Surrogate-model predictions

At the ML-HSE06 level, a complex of hafnium-site calcium and a vanadium interstitial defect in monoclinic hafnium oxide in #14 (remark: shallow levels aren't counted) shows an acceptor level (0/−) below Ec of 1.89 eV.